Values estimated by a neural network for possibly hypothetical materials.

With ML-HSE, we obtain for MnPd2O6(010) (P-1, no. 2) (from the bulk band edges) a valence band maximum below the vacuum level of 8.85 eV.
Calculations on Ba3B2As4(001) (P2_12_12_1, no. 19) (from the bulk band edges) with ML-r²SCAN yield a valence band maximum below the vacuum level of 3.63 eV.